an ML model of a dielectric-dependent hybrid+SOC gives PbTiO3/LaInO3 grown on YInO3(001) (remark: this method failed a lab check) a VBO (PbTiO3 − LaInO3) of 0.94 eV.